# Approximate values from a learned model for materials that may not exist (not first-principles results)

We ran ML-r2SCAN+U on Cu₂₄TlMn₃Rb₂S₆ (P6₃mc, #186) and found that its effective mass of holes is 1.77 mₑ. We ran ML-r2SCAN+rVV10 on C2H6MnBr2N10 (P21/c) and found that its effective mass of holes is 11.6 mₑ.